Predictions of a model fitted to DFT (not first-principles results)

According to ML-r2SCAN, Al(SO4)F (P-1) has a ΔE to next CB of 1.74 eV.

According to ML-r2SCAN+rVV10, FrAtBr2 (R-3m) has a ΔE to next CB of 3.04 eV.

According to ML-r2SCAN+rVV10, Cs2KIrCl6 (Fm-3m) has a ΔE to next CB of 0.28 eV.

According to ML-r2SCAN+rVV10, C8H18Cl2Cu2S2 (P2_1/c) has a ΔE to next CB of 0.01 eV.

According to ML-r2SCAN, Ba3Y2WO9 (Immm) has a ΔE to next CB of 0.09 eV.

According to ML-r2SCAN+rVV10, C21H14CsFN2 (P-1) has a ΔE to next CB of 0.08 eV.

At the ML-r2SCAN+rVV10 level, C2H3CuCl4 (P21/c) shows a ΔE to next CB of 0.01 eV.

At the ML-r2SCAN+rVV10 level, KSrVSe4 (P2_1/m) shows a ΔE to next CB of 0.06 eV.